Surrogate-model predictions

{"formula": "monoclinic HfO2", "sg": "P21/c", "case": "single Li atom replacing Hf as a nearest neighbour of the S_O substitutional defect", "xc": "ML-estimated HSE06", "binding energy, neutral complex from neutral partners [eV]": 4.7}
{"formula": "4H-SiC", "case": "substitutional Ge on the C sublattice paired with Sn at a C site", "xc": "ML-predicted HSE06", "defect-pair binding energy for Ge_C(0) + Sn_C(0) → Ge_C–Sn_C(0) [eV]": -0.39}